Rough figures, taken from calculations and perturbed at random

According to approximate r2SCAN, interstitial nickel diffusion in aluminum nitride (+2 charge state, unpaired electrons: 2) has an energy barrier for migration within the (0 0 1) plane of 1.7 eV. According to approximate r2SCAN, vacancy-assisted diffusion of substitutional nitrogen on oxygen sites in α-quartz germania in #152 (+1 charge state) (remark: r2SCAN's barrier changed by -0.34 eV from the smaller supercell to the larger, so it may not be converged in the cell's size; In r2SCAN a form with the empty site further from the guest, or the host further rearranged, lies up to 1.4 eV below the lowest compact form; The r2SCAN search in 243 sites also met a path whose top is at only about 2.0 eV) has a migration barrier in all three dimensions of 2.39 eV. At the approximate r2SCAN level, interstitial tin diffusion in β-silicon nitride in #176 (neutral) shows a [0 0 1] migration barrier of 0.08 eV. According to approximate r2SCAN, vacancy-assisted diffusion of substitutional tantalum on titanium sites in anatase titania in #141 (-3 charge state) (remark: The r2SCAN search in 96 sites also met a path whose top is at only about 2.3 eV) has a [1 0 0] migration barrier of 2.55 eV.